β-Al1.5In0.5O3/β-Ga2O3 on β-Ga2O3(001) / an ML model of a dielectric-dependent hybrid with spin–orbit coupling (remark: this method failed a lab check) / valence band lineup (first layer measured from the second layer) -0.3 eV
monoclinic SrAu4Zn (No. 12) / ML-r²SCAN / heat of formation -0.5 eV atom⁻¹
ZnSnB4Pb2O10 (P3221) / ML-r2SCAN+rVV10 / estimated electronic band gap 3.2 eV
amorphous Hf44Si36Zr17Nb3 oxide / ML-r2SCAN+rVV10 (remark: a learned potential made the glass) / Young's modulus 104 GPa
film of SrTa2O6(101) [Pnma] on Ag2GeS3(100) [Cmc21] / ML-r2SCAN+rVV10 with HSE06 band edges / valence band lineup (film measured from the substrate) -1.5 eV
rhombohedral Zn2Zr7O16 (No. 148) / ML-HSE / electronic contribution to the dielectric constant 4.5
film of CaGeN2(100) [I-42d] on Ca3WO6(001) [P21/c] / ML-r2SCAN+rVV10 with HSE06 band edges / valence band lineup (film measured from the substrate) 2.2 eV
NiSi2(110) contact to monolayer GaS / ML-r2SCAN+rVV10 with HSE06 band edges (remark: this method failed a lab check) / E_c − E_F at the interface 1.1 eV
amorphous Hf89P11 oxide / ML-r2SCAN+rVV10 (remark: a learned potential made the glass) / mass density ρ_m 8.6 g/cm³
amorphous Ta0.9Be0.1O2.01N0.22 on 4H-SiC / ML-r2SCAN with hybrid band edges (remark: a learned potential made the glass; this method failed a lab check) / conduction band offset (insulator relative to the semiconductor) 0.1 eV
AgMg(110)/Mg-terminated KMgF3(001) / ML-r2SCAN+rVV10 (remark: this method failed a lab check) / separation work 0.5 J m⁻²
trigonal LaZn2NbN4 (No. 152) / ML-r²SCAN (remark: without LO-TO splitting) / top zone-centre optical mode 828 1/cm